Learned estimates of DFT results for possibly hypothetical materials (not calculations)

## Zr3Te4 in C2/m, no. 12, (20-1) face
ML-r2SCAN+rVV10 results
surface energy per unit area: 0.44 J m-2

## monolayer Bi2Se3 on Ta(111)
ML-r2SCAN+rVV10 with HSE06 band edges results
remark: this method failed a lab check
Schottky barrier height for electrons: -0.42 eV

## TiNi2Zn9 in R-3m, no. 166
ML-r2SCAN results
plasma frequency ω_p: 3.23 eV

## Mg4Sn3O10 in I4/mmm, no. 139, Sn_Mg, in the growth limit that most favours this defect
ML-r2SCAN with HSE06 band edges results
remark: further charges may be stable
E_form (E_F at midgap): -1.28 eV

## ZrVSi deposited on β-Ga2O3(001)
ML-r2SCAN results
interface energy E_int: -1.50 J m-2

## TiV2WSb4S20 in P-62m, no. 189
ML-r2SCAN+rVV10 results
predicted energy band gap: 0.19 eV

## Mn5Cr3 in P63/mcm, Mn migration by the vacancy mechanism, path: the easiest
ML-r2SCAN on a learned potential's paths results
migration barrier: 0.81 eV

## tetragonal Sn(110)/anti-Ruddlesden-Popper Na4OI2(001) interface
ML-r2SCAN+rVV10 results
remark: this method failed a lab check
W_sep: 0.28 J m-2

## bismuth lanthanum gallium oxynitride glass (La/(Bi+La+Ga) = 0.12, Ga/(Bi+La+Ga) = 0.1, N/(N+O) = 0.59)
ML-r2SCAN with HSE06's shift results
remark: a learned potential made the glass; this method failed a lab check
predicted Tauc gap: 1.96 eV

## Pt(111)/BaO(001)
ML-r2SCAN+rVV10 with HSE06 band edges results
Schottky barrier height for electrons: 2.10 eV

## Al3Zn3As3SeS2 in R3m, no. 160
ML-r2SCAN+rVV10 results
hole eff. mass: 0.53 m0

## Cd3WN4 in I-42m, no. 121, (102) face, from the bulk band edges
ML-HSE06 results
ionisation energy: 5.69 eV

## hexagonal ZnO(10-10)/orthorhombic MoO3(100) stack
ML-r2SCAN+rVV10 with HSE06 band edges results
valence band offset of the film with respect to the substrate: 2.09 eV

## Y-doped Cu at 650 K
ML-r2SCAN results
grain-boundary segregation free energy ΔG_seg: -1.43 eV

## Ge16S31 in Cm
ML-PBEsol+U results
optical permittivity ε_opt: 5.07

## Lu2AlZnCrSe7 in P21/m, no. 11
ML-HSE06 results
predicted energy band gap: 1.55 eV

## K6Ba11Ru2O7 in P4/nmm, no. 129, (001) face
ML-r2SCAN results
work function φ: 2.17 eV

## SrGeO3/LaAlO3 heterojunction on LaAlO3(001)
an ML model of a dielectric-dependent hybrid+SOC results
remark: this method failed a lab check
conduction band offset of the second layer with respect to the first layer: 3.12 eV

## P-3m1 Sm2O2S(0001) on Pnma Sb2Se3(100)
ML-r2SCAN+rVV10 with HSE06 band edges results
remark: 4f levels left out
valence band offset of the film with respect to the substrate: -0.61 eV

## ordered Al0.25Ga0.75 in P63/mmc, no. 194
ML-PBEsol results
electrical resistivity at 300 K: 7.4 μΩ-cm

## Sr2MgZrS5 in Cmc21, no. 36
ML-r2SCAN results
ion-clamped dielectric constant (r²SCAN): 5.67

## Pd6Si5 in P21/m
ML-r2SCAN results
ΔE_f: -0.52 eV atom⁻¹

## Zn(NH2)Cl in Pna21, no. 33, (100) face
ML-r2SCAN results
surface energy per unit area: 0.28 J m-2

## cubic CrN(100)/orthorhombic Sb2Se3(100) interface
ML-r2SCAN+rVV10 results
remark: this method failed a lab check
W_sep: 0.62 J m-2